Machine-learning estimates, not calculations

## film of W2B(101) on PdSi(011)
ML-estimated r2SCAN+rVV10 results
W_sep: 4.23 J/m^2

## Pm-3m Fe4N(110) on P-3m1 Co2AlSi2(11-20)
ML-estimated r2SCAN+rVV10 results
W_sep: 3.45 J/m^2

## film of Ti3SiC2(0001) on LaCu2(0001)
ML-estimated r2SCAN+rVV10 results
W_sep: 3.71 J/m^2

## film of Cu(111) on tetragonal GeO2(101)
ML-estimated r2SCAN+rVV10 results
remark: this method failed a lab check: work of separation
W_sep: 1.52 J/m^2

## film of ScGe2(021) on GaAs(110)
ML-estimated r2SCAN+rVV10 results
remark: this method failed a lab check: work of separation
W_sep: 1.35 J/m^2

## film of TiTc(110) on LiGa(110)
ML-estimated r2SCAN+rVV10 results
W_sep: 3.28 J/m^2

## film of Cu6Sn5(001) on SrMnO3(110)
ML-estimated r2SCAN+rVV10 results
remark: this method failed a lab check: work of separation
W_sep: 1.57 J/m^2

## film of CuTe(001) on NbGa3(101)
ML-estimated r2SCAN+rVV10 results
W_sep: 0.89 J/m^2

## film of InGaSb2(100) [zincblende (110)] on HgCdTe2(001) [zincblende (100)]
ML-estimated r2SCAN+rVV10 results
W_sep: 0.36 J/m^2

## film of RuAl(100) on SrHg(100)
ML-estimated r2SCAN+rVV10 results
W_sep: 2.81 J/m^2

## film of TaNi3(001) on CdCl2(0001)
ML-estimated r2SCAN+rVV10 results
remark: this method failed a lab check: work of separation
W_sep: 0.45 J/m^2

## film of TaRu(101) on Ca4As2O(001)
ML-estimated r2SCAN+rVV10 results
remark: this method failed a lab check: work of separation
W_sep: 1.95 J/m^2

## film of Fe3Al(111) on GaS(0001)
ML-estimated r2SCAN+rVV10 results
remark: this method failed a lab check: work of separation
W_sep: 1.03 J/m^2

## film of NaI(100) on ScNiSb(110)
ML-estimated r2SCAN+rVV10 results
W_sep: 0.46 J/m^2

## film of Fe2B(101) on TaSi2(0001)
ML-estimated r2SCAN+rVV10 results
W_sep: 4.39 J/m^2

## film of KSmS2(10-14) on Xe(110)
ML-estimated r2SCAN+rVV10 results
W_sep: 0.14 J/m^2

## Fm-3m LaMg3(100) on P63/mmc PtSn(10-10)
ML-estimated r2SCAN+rVV10 results
W_sep: 2.23 J/m^2

## Pm-3m CoAl(100) on Pa-3 PdAs2(100)
ML-estimated r2SCAN+rVV10 results
W_sep: 3.47 J/m^2

## film of InAs(110) on RbSmSe2(10-14)
ML-estimated r2SCAN+rVV10 results
W_sep: 0.42 J/m^2

## film of ZnAl2S4(110) on tetragonal ZrO2(100)
ML-estimated r2SCAN+rVV10 results
W_sep: 0.84 J/m^2

## Fd-3m Lu2Ti2O7(100) on F-43m BeS(100)
ML-estimated r2SCAN+rVV10 results
W_sep: 1.5 J/m^2

## I41md TaAs(001) on Fm-3m NaF(100)
ML-estimated r2SCAN+rVV10 results
remark: this method failed a lab check: work of separation
W_sep: 0.49 J/m^2

## Pm-3m YAg(110) on P-31m CdAs2O6(10-10)
ML-estimated r2SCAN+rVV10 results
remark: this method failed a lab check: work of separation
W_sep: 4.34 J/m^2

## film of Bi(01-12) on Zr(10-10)
ML-estimated r2SCAN+rVV10 results
W_sep: 2.54 J/m^2